Machine-learning estimates.

Task: estimate the ML-GW (G₀W₀@HSE06) result for CaAgSb in Pnma.
Answer: estimated band gap 0.6 eV

Q: What does ML-G0W0 with spin-orbit coupling give for Cs6RaTh3TiO12 in Pm-3m, no. 221?
A: The estimated band gap is 4.3 eV.